Estimates, from a fitted model

# ML-estimated fusion temperature [K]; ML-estimated Debye temperature [kelvins]; ML-estimated rigidity modulus [GPa]; ML-estimated formation energy [eV/atom]
AuFe3Cl12: 469, 170, 7.8, -0.84
PrYb6Se9: 1877, 220, 31, -2.07
Cu3Sr: 1050, 240, 25, -0.05
Eu2H3O: 1176, 310, 33, -1.42
MoSi: 2253, 600, 130, -0.42
CaPd: 1325, 230, 22, -0.66
PdCsBr3: 772, 120, 6.0, -1.16
Ba3Bi2Se2: 1430, 160, 18, -1.57